Surrogate-model predictions

Within ML-HSE06 hybrid DFT, Ta_Hf-Sc_Hf in orthorhombic HfO2 (#29) (remark: shallow levels aren't counted) is found to have a transition level above valence band (-5/-6) of 5.84 eV.